At the ML-HSE06, on the structure from r²SCAN level, LuIrO4 (space group P2/c) shows a high-frequency dielectric constant ε∞ of 8.3.
At the ML-r2SCAN level, orthorhombic Mg₃TiO₄F₂ (space group Pnma, orthorhombic) shows a high-frequency dielectric constant ε∞ of 3.07.
According to ML-r2SCAN, triclinic Ca₉Ga₂W₄N₁₆ (space group P-1, triclinic) has a high-frequency dielectric constant ε∞ of 5.18.
At the ML-HSE06 level, trigonal Ca₂SeSO₆ (space group P31m, trigonal) shows a high-frequency dielectric constant ε∞ of 2.76.
According to ML-HSE06, tetragonal Mg₅B₆As₃H₁₉ (space group P4/mmm, tetragonal) has a high-frequency dielectric constant ε∞ of 3.49.
At the ML-HSE06 level, monoclinic Fr₅ScF₈ (space group C2/m, monoclinic) shows a high-frequency dielectric constant ε∞ of 2.33.
At the ML-HSE06 level, monoclinic CaKAuF₆ (space group C2, monoclinic) shows a high-frequency dielectric constant ε∞ of 2.15.
According to ML-r2SCAN, monoclinic KBPO₄Br (space group Cc, monoclinic) has a high-frequency dielectric constant ε∞ of 2.54.
According to ML-r²SCAN and r²SCAN+rVV10, monoclinic ordered BaTe₀.₇₅S₀.₂₅ (space group C2/m, monoclinic) has a high-frequency dielectric constant ε∞ of 5.18.
According to ML-HSE06, monoclinic KAgO (space group P2₁, monoclinic) has a high-frequency dielectric constant ε∞ of 3.43.
At the ML-r2SCAN level, orthorhombic K₆V₂SiS₆ (space group Cmc2₁, orthorhombic) shows a high-frequency dielectric constant ε∞ of 4.59.
At the ML-r²SCAN and HSE06 level, PtF3 (space group R-3) shows a high-frequency dielectric constant ε∞ of 4.10.
According to ML-r2SCAN, Lu7GaTa8O32 (space group C2) has a high-frequency dielectric constant ε∞ of 4.44.
According to ML-HSE06, trigonal Tl₂HfO₃ (space group P-3, trigonal) has a high-frequency dielectric constant ε∞ of 5.31.
According to ML-r²SCAN and r²SCAN+rVV10, triclinic KCuAuBr₆ (space group P1, triclinic) has a high-frequency dielectric constant ε∞ of 4.97.
According to ML-HSE06, Rb2Te3 (space group Cmc21) has a high-frequency dielectric constant ε∞ of 7.29.